# Estimates from a network trained on simulations for real and hypothetical materials (not simulated directly)

amorphous As27Ge39Se34 by ML-r2SCAN with HSE06's shift (remark: a learned potential made the glass; this method failed a lab check) -> predicted Tauc band gap 0.78 eV
CaBi$_2$SiO$_6$ in #11 by ML-r2SCANh -> optical permittivity ε$_{opt}$ 4.17
Lu$_4$V$_2$O$_{11}$ in #2, missing vanadium atom ($\mathrm{Va_{V}}$) by ML-HSE06 (remark: further charges may be stable) -> (0/1−) CTL above the VBM 2.07 eV
non-crystalline Si$_{48}$Se$_{52}$ by an ML model of a learned potential -> dens. 3.16 g/cm3
film of Cu$_3$NbSe$_4$(100) on SrZn$_2$P$_2$(0001) by ML-r2SCAN+rVV10 (remark: this method failed a lab check) -> work of separation W$_{sep}$ 0.85 J m⁻²
I solute in Cu at 450 K by ML-r²SCAN -> ΔG$_{seg}$ (bulk → GB) -1.31 eV
SrIn$_{16}$Mo$_{15}$O$_{48}$ in #149, (11$\bar{1}$)-oriented surface by ML-r²SCAN -> surface energy per unit area 1.17 J m⁻²
Pnnm Ti2Se(010) on P63mc AlN(10-10) by ML-r2SCAN+rVV10 with HSE06 band edges (remark: this method failed a lab check) -> n-type barrier height 2.30 eV
Cd$_{0.5}$Hg$_{0.5}$S–Al$_{0.9375}$In$_{0.0625}$P heterointerface (substrate: GaSb(001)) by ML-HSE06 with spin–orbit coupling (remark: this method failed a lab check) -> valence-band edge of the first layer above that of the second layer -0.43 eV
non-crystalline Sb$_{11}$La$_{18}$Te$_{71}$ by ML-r²SCAN (remark: a learned potential made the glass) -> dielectric constant κ (static) 32.9
Y$_2$TiNi$_3$Ge$_4$ in #115, (100)-oriented surface by ML-r²SCAN -> E$_{vac}$ − E$_F$ 4.19 eV
CaAl$_2$SiSn$_2$Pd$_{13}$Au in #47 by ML-r²SCAN -> unscreened plasma frequency 3.58 eV
NaCuTaO$_4$ in #19, at 300 K by ML-r²SCAN -> isotopically pure lattice thermal conductivity 3.05 W/m-K
MnAl$_7$Ta$_8$O$_{31}$F in #1, (012)-oriented surface by ML-r²SCAN -> surface energy per unit area 1.27 J m⁻²
Sr$_2$MnSnO$_6$ in #225, at 300 K by ML-r²SCAN -> isotopically pure lattice thermal conductivity 6.0 W/m-K
NaScTi2O6 in R3 by ML-r²SCAN -> formation enthalpy -3.30 eV per atom